Estimated by a model fitted to DFT

According to estimated r2SCAN+rVV10, the cubic ZrB$_{12}$ (100)/hexagonal Ta$_2$GaC (0001) interface has a work of separation per unit area of 4.9 J/m². According to estimated r2SCAN+rVV10, the cubic V$_3$Sn (100)/M-LiTa$_3$O$_8$ (010) interface (remark: this method failed a lab check: work of separation) has a work of separation per unit area of 2.1 J/m².